Surrogate-model predictions for real and hypothetical materials (not first-principles results):

ML-r2SCAN run on CaLu gate electrode on a-ZrO2 (remark: a learned potential made the glass) finished: ideal work of separation with unrelaxed surfaces = 4.10 J m-2
ML-r2SCAN run on V3Os gate electrode on a-SiO2 (remark: a learned potential made the glass) finished: ideal work of separation with unrelaxed surfaces = 2.15 J m-2
ML-r2SCAN run on LaV on amorphous HfO2 (remark: a learned potential made the glass) finished: ideal work of separation with unrelaxed surfaces = 3.10 J m-2
ML-r2SCAN run on Cr3Nb gate electrode on a-HfO2 (remark: a learned potential made the glass) finished: ideal work of separation with unrelaxed surfaces = 3.07 J m-2
ML-r2SCAN run on CrW gate electrode on a-HfO2 (remark: a learned potential made the glass) finished: ideal work of separation with unrelaxed surfaces = 3.01 J m-2
ML-r2SCAN run on crystalline Al3TaN4 gate electrode on a-Al2O3 (remark: a learned potential made the glass) finished: ideal work of separation with unrelaxed surfaces = 2.32 J m-2
ML-r2SCAN run on NbSc gate electrode on a-ZrO2 (remark: a learned potential made the glass) finished: ideal work of separation with unrelaxed surfaces = 4.61 J m-2
ML-r2SCAN run on crystalline SnZr gate electrode on a-HfO2 (remark: a learned potential made the glass) finished: ideal work of separation with unrelaxed surfaces = 1.87 J m-2
ML-r2SCAN run on crystalline Zr3HfC4 gate electrode on a-SiO2 (remark: a learned potential made the glass) finished: ideal work of separation with unrelaxed surfaces = 1.08 J m-2
ML-r2SCAN run on Nb3Pt gate electrode on a-HfO2 (remark: a learned potential made the glass) finished: ideal work of separation with unrelaxed surfaces = 3.01 J m-2
ML-r2SCAN run on Cd3Ca gate electrode on a-HfO2 (remark: a learned potential made the glass) finished: ideal work of separation with unrelaxed surfaces = 1.93 J m-2
ML-r2SCAN run on crystalline Co on amorphous SiO2 (remark: a learned potential made the glass) finished: ideal work of separation with unrelaxed surfaces = 0.84 J m-2
ML-r2SCAN run on Pt3Cd on amorphous Al2O3 (remark: a learned potential made the glass) finished: ideal work of separation with unrelaxed surfaces = 1.13 J m-2
ML-r2SCAN run on ZrSc gate electrode on a-SiO2 (remark: a learned potential made the glass) finished: ideal work of separation with unrelaxed surfaces = 3.54 J m-2
ML-r2SCAN run on GaMg gate electrode on a-Al2O3 (remark: a learned potential made the glass) finished: ideal work of separation with unrelaxed surfaces = 1.56 J m-2
ML-r2SCAN run on crystalline Mg3Hf gate electrode on a-HfO2, with 2 O/nm² at the interface (remark: a learned potential made the glass) finished: ideal work of separation with unrelaxed surfaces = 3.03 J m-2